All values below are estimates from a machine-learned model of what the named method would give, not calculations or measurements. Some random noise has been added.

Density functional theory with ML-predicted r2SCAN puts the relaxed adhesion energy (work per area to split the interface, minimized over which surface keeps the impurity) for the Cu(111)/ZnTiO3(0001) (ilmenite structure) boundary decorated with 0.38 ML of H (remark: not checked against measurements) at 0.6 J/m2.
For reference, the ML-predicted r2SCAN relaxed film-substrate work of separation for the Al3Sc(111)/fluorite-type CaF2(111) stack with N at a coverage of 1/2 ML between the layers (remark: not checked against measurements) is about 0.9 J/m².
What does ML-predicted r2SCAN+rVV10 give for the relaxed adhesion energy (work per area to split the interface, minimized over which surface keeps the impurity) of Ti(0001) on NbO(110) (niobium monoxide structure) with S at a coverage of 2/3 ML between them (remark: this method has passed no lab check, and failed one on pairs that react)? 2.5 J/m2.
The ML-predicted r2SCAN prediction for the relaxed work of separation (impurity left on the energetically preferred surface) of an overlayer of TiAl(101) on TiSi-ended Ti5Si3(0001) (Mn5Si3 structure) with 0.43 ML of B at the buried interface (remark: not checked against measurements) is 3.8 J/m².
Based on ML-predicted r2SCAN+rVV10, the relaxed interfacial work of separation for Ru(0001) bonded to LiTaO3(10-10) (lithium niobate structure) with 7.1e14 S atoms per square centimetre in between (remark: this method failed a lab check: a work of adhesion's change between two substrates) is estimated at 0.38 J/m2.
Within ML-predicted r2SCAN+rVV10, the relaxed work of separation (cost per unit area of detaching the film, with the impurity on the more favourable face) for the Sn(100)/Ta2O5(100) (B-type pentoxide structure) interface after the addition of 1.2e15 atoms/cm² of S (remark: this method failed a lab check: a work of adhesion's change between two substrates) comes to 0.37 J/m2.
Property: relaxed adhesion energy (work per area to split the interface, minimized over which surface keeps the impurity); system: the interface between Y(0001) and Ta2C(01-11) (anti-CdI2 structure) containing 5.7 O atoms per square nanometre (remark: this method has passed no lab check, and failed one on pairs that react); ML-predicted r2SCAN+rVV10 value: 1.90 J/m2.
In this work, the relaxed film-substrate work of separation for a film of Cu(001) on V2C(111) (ζ-Fe2N structure) with 1/4 ML of F at the interface (remark: not checked against measurements) at the ML-predicted r2SCAN level is about 1.1 J/m².
